Surrogate-model predictions

We ran surrogate r²SCAN+rVV10 on a HoMg(100)/CuCrO2(1-102) junction (remark: this method failed a lab check: work of separation) and found that its interfacial work of separation is 2.6 J/m2.